A fitted model's guesses for possibly hypothetical materials:

[ML-DFT (r2SCAN)] Cl(CoF4)F (P4/n): elastic constant (C66) = 13.2 GPa